# Properties predicted by machine learning for materials that may not exist (not calculations)

According to ML-r²SCAN + SOC, C4H5O3F3 in No. 2 has a valence-band spin-splitting strength α_v of 0.0000 eV Å.
According to ML-r²SCAN + SOC, Ba2AlBiS5 in No. 62 has a valence-band spin-splitting strength α_v of 0.0000 eV Å.
At the ML-r²SCAN + SOC level, Cd2ZnSe2S in No. 8 shows a valence-band spin-splitting strength α_v of 0.0940 eV Å.
According to ML-r²SCAN + SOC, Rb4Cu2HgO4 in No. 12 has a valence-band spin-splitting strength α_v of 0.0000 eV Å.
According to ML-r²SCAN + SOC, Ba2ZnHf2O7 in I4/mmm has a valence-band spin-splitting strength α_v of 0.0000 eV Å.
At the ML-r²SCAN + SOC level, Ag2MgP2S6 in No. 15 shows a valence-band spin-splitting strength α_v of 0.0000 eV Å.
At the ML-r²SCAN + SOC level, Cs2NaK2ReO6 in No. 12 shows a valence-band spin-splitting strength α_v of 0.0000 eV Å.
At the ML-r²SCAN + SOC level, AlInO4 in Cmcm shows a valence-band spin-splitting strength α_v of 0.0000 eV Å.